Machine-learned estimates follow: all values approximate what the named method would give, and none is a calculation or measurement. Some random noise has been added.

With exchange and correlation described by surrogate HSE, the trapping energy (energy released when the neutral cluster binds one more neutral interstitial) for the defect in silicon (Si) made by adding the Ni_i defect to the SeV cluster is about 3.4 eV.
Note that the surrogate HSE binding energy (positive if they attract) (between neutral defects) for a defect pair of calcium at the silicon position and sulfur at the silicon position (Ca_Si–S_Si) in zinc-blende Si₀.₅Ge₀.₅ (chemically ordered alloy) is about 1.8 eV.
In the surrogate HSE description of the carbon-cadmium pair (C_i–Cd_Si) in zircon-type ZrSiO4, the E_b (energy cost of separating the pair) for neutral defects is 4.7 eV.
Based on surrogate r²SCAN, the dopant segregation energy (best interface site relative to the semiconductor interior, negative if the interface is preferred) for Au at an interstitial site sitting between the CoSi2 film and the Ge (100) surface (remark: an idealized interface) is estimated at -2.8 eV.
What does surrogate HSE give for the binding energy of the complex (energy released on pairing) for neutral pair from neutral constituents of the Nb_i–V_C center in 4H-silicon carbide? 4.58 eV.
Evaluating the segregation energy (final minus initial energy as the dopant leaves the semiconductor interior for the best interface site) for the Li/Si (100) heterointerface hosting substitutional Se (remark: an idealized interface) with surrogate r²SCAN gives -4.7 eV.
At the surrogate HSE level, the pair binding energy (positive means attraction) for neutral pair from neutral constituents for the Fe–Pd complex (Fe_Si–Pdᵢ) in diamond cubic Si (Fd3̄m, #227) is 1.57 eV.
The surrogate r²SCAN value of the relaxed work of separation (cost per unit area of detaching the film, with the impurity on the more favourable face) for the RuAl (110)/Y-ended YB2 (11-21) junction incorporating 5.6e14 atoms/cm² of Ti (remark: not checked against measurements) is 2.7 J/m^2.
With exchange and correlation described by surrogate HSE, the binding energy (positive if they attract) (between neutral defects) for vanadium in an interstitial position adjacent to Nb in an interstitial position in ceria (CeO2) (Fm-3m) is 0.4 eV.
In the surrogate r²SCAN description of the Ni (111)/corundum-type Al2O3 (11-20) junction incorporating 8.4 atoms/nm² of H (remark: not checked against measurements), the relaxed separation work (lower of the values for leaving the impurity on the film or on the substrate) is 0.26 J/m^2.
Turning to a pair made of a Ge vacancy and Ru replacing Si in zinc-blende SiGe (ordered alloy), the surrogate HSE pair binding energy for neutral defects (energy cost of separating the pair) amounts to about 2.4 eV.
In the surrogate r²SCAN description of ReSi (relaxed from COD 4124670) on Si (111) with O at an interstitial site at the interface (remark: an idealized interface), the bulk-to-interface segregation energy is 0.2 eV.
Surrogate HSE puts the pair binding energy (neutral pair from neutral constituents, > 0 is attractive) for the copper-oxygen pair (Cu<sub>i</sub>–O<sub>N</sub>) in h-boron nitride (P6<sub>3</sub>/mmc, hexagonal) at 1.21 eV.
For a gold–hafnium defect pair (AuSi–HfGe) in zincblende Si₀.₅Ge₀.₅ (F4̄3m, an ordered alloy), we find the surrogate HSE binding energy for neutral pair from neutral constituents (positive = bound) to be about 1.03 eV.
